Surrogate-model predictions

cubic In$_{2}$O$_{3}$, $\mathrm{Va_{In}}$-$\mathrm{C_{i}}$ complex; ML-predicted DFT-HSE06 (remark: shallow levels aren't counted); ε(+/-) − E$_{v}$: 2.21 eV
h-BN (space group No. 194), $\mathrm{In_{B}}$-$\mathrm{Sr_{B}}$ complex; estimated DFT-HSE06 (remark: shallow levels aren't counted); ε(2+/+) − E$_{v}$: 0.11 eV